Surrogate-model predictions for materials that may not exist.

ML-r2SCAN+rVV10 run on Ta₂O₅-La₂O₃ glass (molar ratio 71:29) (remark: a learned potential made the glass) finished: modulus of elasticity = 85 GPa
ML-r2SCAN+rVV10 run on amorphous Ti58Hf22Lu20 oxide (remark: a learned potential made the glass) finished: modulus of elasticity = 127 GPa
ML-r2SCAN+rVV10 run on amorphous Si71Al22Sr7 oxide (remark: a learned potential made the glass) finished: modulus of elasticity = 71 GPa
ML-r2SCAN+rVV10 run on SrO-doped HfO₂ glass (5 mol% SrO) (remark: a learned potential made the glass) finished: modulus of elasticity = 144 GPa
ML-r2SCAN+rVV10 run on Ti₆₃Se₂₈Si₉ glass (remark: a learned potential made the glass) finished: modulus of elasticity = 112 GPa
ML-r2SCAN+rVV10 run on La₂O₃-Al₂O₃ glass (38 mol% Al₂O₃, balance La₂O₃) (remark: a learned potential made the glass) finished: modulus of elasticity = 88 GPa
ML-r2SCAN+rVV10 run on SnO₂-WO₃-ZnO-Ga₂O₃ glass (molar ratio 45:36.6:13.6:4.7) (remark: a learned potential made the glass) finished: modulus of elasticity = 77 GPa
ML-r2SCAN+rVV10 run on amorphous Ba42B30Fe28 oxynitride with 6% N (remark: a learned potential made the glass) finished: modulus of elasticity = 43.9 GPa